## non-crystalline Al0.73Si0.27O1.42N0.14
ML-r²SCAN results
remark: a learned potential made the glass
formation energy: -2.86 eV atom⁻¹

## GaN (gallium nitride) (F-43m), Mg_Ga defect
ML-r2SCAN with HSE06 band edges results
remark: further charges may be stable
(0/1-) defect level above the top of the valence band: 0.31 eV